Estimates, from a fitted model

Each compound, then its ML-estimated enthalpy of formation [eV/atom]
Li2MgCSN2, -0.89
In2SiSO4, -2.08
BSn2O6, -2.14
Al(HS)3 (P2_1/c, #14), -0.58
Ca2Ta7Nb2, 0.08
ZnSi3Sn4S12, -0.67
Fe3.2Co0.1Ge, -0.11
TbTeBr, -1.82